Rough figures, taken from calculations and perturbed at random.

[approximate HSE06] The top of the highest hop in which the guest moves for Zn migration by the vacancy mechanism in MgO (Fm-3m, rock-salt, on Mg's site, paired with a vacancy of Mg, charge -2) (remark: 1 of the search's elastic bands or relaxations gave no result, which could hide a lower path) is about 0.97 eV.
The top of the highest hop in which the guest moves that approximate r2SCAN assigns to Ca migration by the vacancy mechanism in ZnTe (F-43m, zinc-blende, on Zn's site, paired with a vacancy of Zn, charge -2) is 0.91 eV.
Note that the approximate r2SCAN top of the highest hop in which the guest moves for V_Mg-mediated Cd_Mg diffusion in rock-salt magnesia (charge state -2) is about 1.60 eV.
Within the approximate r2SCAN approximation, the top of the highest hop in which the guest moves for Cl migration by the vacancy mechanism in ZrSiO4 (I41/amd, zircon-type, on O's site, paired with a vacancy of O, charge +3) takes the value 2.83 eV.
The predicted top of the highest hop in which the guest moves for Zn migration by the vacancy mechanism in AlAs (F-43m, zinc-blende, on Al's site, paired with a vacancy of Al, charge -4) (remark: The guest and the vacancy have formal charges of one sign, so they may repel, and be kept together only by the definition), using approximate r2SCAN, is 1.3 eV.
The approximate r2SCAN data give the top of the highest hop in which the guest moves for C migration by the vacancy mechanism in La2O3 (P-3m1, hexagonal, on O's site, paired with a vacancy of O, charge 0) as 1.5 eV.
The top of the highest hop in which the guest moves obtained with approximate r2SCAN for Ca migration by the vacancy mechanism in Al2O3 (C2/m, θ-phase, on Al's site, paired with a vacancy of Al, charge -4) (remark: r2SCAN's barrier changed by +0.33 eV from the smaller supercell to the larger, so it may not be converged in the cell's size) is about 2.40 eV.
The predicted top of the highest hop in which the guest moves for V_Y-mediated Ga_Y diffusion in rhombohedral yttrium oxyfluoride (charge state -3), using approximate r2SCAN, is about 2.8 eV.
Applied to Zn migration by the vacancy mechanism in Ga2O3 (C2/m, β-phase, on Ga's site, paired with a vacancy of Ga, charge -4) (remark: The guest and the vacancy have formal charges of one sign, so they may repel, and be kept together only by the definition), approximate HSE06 gives the top of the highest hop in which the guest moves as about 1.08 eV.
Within approximate r2SCAN, the top of the highest hop in which the guest moves for V_In-mediated Mg_In diffusion in bixbyite indium sesquioxide (charge state -4) (remark: The guest and the vacancy have formal charges of one sign, so they may repel, and be kept together only by the definition) comes to about 1.94 eV.
The predicted top of the highest hop in which the guest moves for V_Ti-mediated Sn_Ti diffusion in anatase titania (charge state -4) (remark: The r2SCAN search in 96 sites also met a path whose top is at only about 2.1 eV), using approximate r2SCAN, is about 2.66 eV.
